Machine-learned estimates follow: all values approximate what the named method would give, and none is a calculation or measurement. Some random noise has been added.

When titanium nitride (001) bonded to β-YF3-type yttrium fluoride (010) with 0.29 ML of carbon in between (remark: this method failed a lab check: a work of adhesion's change between two substrates) is treated with surrogate r2SCAN+rVV10, the impurity-modified work of separation is 0.6 J/m².
Applied to a layer of rhodium(001) on a substrate of X1 oxyorthosilicate-type lanthanum oxyorthosilicate (-101) with 0.80 ML of chlorine sandwiched between them (remark: not checked against measurements), surrogate DFT-r2SCAN gives the impurity-modified work of separation as 0.4 J/m².
For the complex binding energy for neutral pair from neutral constituents (> 0 is attractive) of the Re_Zn-Ge_Zn associate in zinc telluride, surrogate DFT-HSE06 yields 0.5 eV.
Our surrogate DFT-r2SCAN estimate of the relaxed separation work (lower of the values for leaving the impurity on the film or on the substrate) for antimony(0001) bonded to Co2Si-type dinickel silicide (100) with chromium at 0.88 monolayer coverage in between (remark: not checked against measurements) is 1.5 J/m².
